Estimates for ideal, clean interfaces

Within ML-estimated r2SCAN+rVV10, A15 Nb3Te(111) on a body-centered cubic Nb(110) substrate is found to have a work of separation of 3.77 J/m².

cubic TiC(100) on a cubic SrTe(100) substrate was studied in ML-estimated r2SCAN+rVV10 (remark: this method failed a lab check: work of separation), where its work of separation equals 0.48 J/m².

Fd-3m CoCr2O4(110) on P-4m2 AlInAs2(100) [zincblende (110)] was studied in ML-estimated r2SCAN+rVV10, where its work of separation equals 1.96 J/m².

Within ML-estimated r2SCAN+rVV10, orthorhombic ZrSi(010) on an orthorhombic ZnGeN2(100) substrate (remark: this method failed a lab check: work of separation) is found to have a work of separation of 2.27 J/m².

Within ML-estimated r2SCAN+rVV10, Cmcm ZrSi2(021) on P4/mmm MnPd(110) is found to have a work of separation of 3.12 J/m².

Within ML-estimated r2SCAN+rVV10, cubic FeSi(100) on a rhombohedral BaNiF6(11-20) substrate is found to have a work of separation of 2.59 J/m².

P63mc MoN(10-10) on P21/c Pd7Se2(001) was studied in ML-estimated r2SCAN+rVV10, where its work of separation equals 2.78 J/m².

Within ML-estimated r2SCAN+rVV10, orthorhombic ZrTe5(010) on a hexagonal YSF(0001) substrate (remark: this method failed a lab check: work of separation) is found to have a work of separation of 0.26 J/m².